Estimates, from a fitted model

compound | ML-estimated bulk modulus [GPa]
CdGeS3 [R-3c] = 53
ScGaO3 [R-3c, No. 167] = 199
LiLa3H2O5F2 = 86
DyZn2 = 68
Nd2Os2O7 = 181
CInV2 = 167
MnNi0.1Cu0.9Sb [F-43m, No. 216] = 67
Cr2Ge2C = 144